We used a machine-learned model to estimate what the named method would give for every value below; these are not calculations or measurements. Some random noise has been added.

Note that the surrogate r2SCAN segregation energy (negative when the best interface site is more stable than a site inside the semiconductor) for the Au3Zn/Si(111) heterointerface hosting interstitial H (remark: an idealized interface) is -0.8 eV.
The surrogate HSE06 number for the total neutral-cluster binding energy of a vacant site bordered by one S and three B in substitutional positions in Ge (Fd-3m) is 2.5 eV.
In the case of a single Cr atom replacing In and a single Zr atom replacing Ga on neighbouring sites in InGaAs2, the neutral-pair binding energy (positive when the pair is more stable than its separate neutral parts) from surrogate HSE06 is 0.76 eV.
Density functional theory with surrogate HSE06 puts the pair stabilization energy (energy saved by combining two neutral defects into a neutral complex) for the In_Si substitutional defect next to the O interstitial in SiGe (F-43m) at 0.4 eV.
For the Pt(111)/O-ended delafossite-type PtCoO2(0001) interface with 2.1 atoms/nm² of Cl (remark: this method has passed no lab check, and failed one on pairs that react), we find the surrogate r2SCAN+rVV10 film-substrate work of separation (including relaxation, with the impurity remaining on the surface where it is more stable) to be 1.19 J/m2.
In the surrogate r2SCAN description of substitutional C at the interface between Li and Si(111) (remark: an idealized interface), the segregation energy per dopant atom is about -0.37 eV.
Turning to one Cl atom in place of a host As atom in the first coordination shell of S at a site normally held by As in zinc-blende AlAs, the surrogate HSE06 binding energy (energy released when two neutral defects form a neutral pair) amounts to 0.4 eV.
